| Crystal | Theory | Remark | n-SBH [eV] |
|---|---|---|---|
| LaOs₂ deposited on AlGaN₂ (101̄0) | ML-r2SCAN with HSE06 band edges | this method failed a lab check | 2.06 |
| VSi₂ deposited on 3C-SiC (100) | ML-r2SCAN with HSE06 band edges | this method failed a lab check | 0.40 |